These calculated values have been blurred a little, so none is exact.

Evaluating the segregation energy (from the interior of Si) for the GaP/Si(001) heterojunction with Li incorporated interstitially at the interface (0.84×10¹⁴ per cm²) with approximate DFT-r2SCAN gives about 0.09 eV.
At the approximate DFT-HSE06 level, the segregation energy (from the interior of GaAs) for boron sitting on aluminum or gallium sites where the AlAs layer meets the underlying GaAs(001) (1.56×10¹⁴ per cm²) is -0.03 eV.
Note that the approximate DFT-HSE06 binding energy (positive if they attract) (between neutral defects) for a S vacancy defect next to a Mo substitutional on W (Vac_S–Mo_W) in tungstenite (WS₂) (#194) is about -0.3 eV.
The value we adopt for the approximate PBE0 transition level above valence band (+1/0) of a H interstitial next to a Ge vacancy defect (Hᵢ–Vac_Ge) in rutile GeO₂ (#136) (remark: the host may rearrange around v_Ge–H_i(+1); the host may rearrange around v_Ge–H_i(0); v_Ge–H_i can rearrange into a lower defect) is about 1.5 eV.
The approximate DFT-HSE06 data give the binding energy (positive if they attract) (between neutral defects) for a P vacancy defect next to a S substitutional on P (Vac_P–S_P) in zinc-blende GaP (remark: the host may rearrange around S_P–v_P(0); S_P–v_P can rearrange into a lower defect; v_P can rearrange into a lower defect) as 1.6 eV.
